Estimates for ideal, clean interfaces

ML-estimated r²SCAN+rVV10 predicts that cubic CoGa(110)/cubic barium magnesium tungstate (111) (remark: this method failed a lab check: work of separation) has a work of separation of 0.8 J/m².
ML-estimated r²SCAN+rVV10 gives trigonal nickel ditelluride (0001)/rhombohedral bismuth triiodide (0001) (remark: this method failed a lab check: work of separation) a work of separation of 0.25 J/m².
ML-estimated r²SCAN+rVV10 predicts that orthorhombic ditungsten carbide (101)/orthorhombic thallium(III) fluoride (010) (remark: this method failed a lab check: work of separation) has a work of separation of 4.65 J/m².
ML-estimated r²SCAN+rVV10 gives monoclinic Pt₃Si(110)/fcc copper(100) a work of separation of 3.49 J/m².
ML-estimated r²SCAN+rVV10 gives trigonal InSiTe₃(0001)/rhombohedral thallium(I) oxide (0001) a work of separation of 0.34 J/m².
ML-estimated r²SCAN+rVV10 predicts that orthorhombic Hf₃AlN(001)/rock-salt magnesium oxide (100) (remark: this method failed a lab check: work of separation) has a work of separation of 0.87 J/m².
ML-estimated r²SCAN+rVV10 predicts that monoclinic Nb₂Se(001)/rhombohedral IGZO(112̄0) (remark: this method failed a lab check: work of separation) has a work of separation of 1.19 J/m².
ML-estimated r²SCAN+rVV10 predicts that hexagonal Ti₂GaC(0001)/tetragonal iron platinum (001) has a work of separation of 5.13 J/m².
ML-estimated r²SCAN+rVV10 gives antiperovskite Ti₃AlN(100)/tantalum nitride (112̄0) [P6̄2m] a work of separation of 4.2 J/m².
ML-estimated r²SCAN+rVV10 predicts that cubic cobalt disilicide (110)/antifluorite magnesium silicide (110) (remark: this method failed a lab check: work of separation) has a work of separation of 2.2 J/m².
ML-estimated r²SCAN+rVV10 gives P6/mmm YbSi2(10-11) on F-43m BeTe(110) (remark: this method failed a lab check: work of separation) a work of separation of 1 J/m².
ML-estimated r²SCAN+rVV10 predicts that trigonal nickel ditelluride (0001)/trigonal erbium oxyselenide (0001) (remark: this method failed a lab check: work of separation) has a work of separation of 0.53 J/m².
ML-estimated r²SCAN+rVV10 predicts that α-Ga(111)/WC-type molybdenum phosphide (101̄1) has a work of separation of 2.98 J/m².
ML-estimated r²SCAN+rVV10 predicts that hexagonal scandium diboride (112̄0)/tetragonal niobium arsenide (001) has a work of separation of 4.62 J/m².
ML-estimated r²SCAN+rVV10 predicts that iron(110) on top of Al-terminated titanium aluminum carbide 312 (0001) (remark: this method has passed no lab check, and failed one on pairs that react) has a work of separation of 3.8 J/m².
ML-estimated r²SCAN+rVV10 gives rock-salt indium monotelluride (111)/orthorhombic diniobium carbide (100) a work of separation of 2.26 J/m².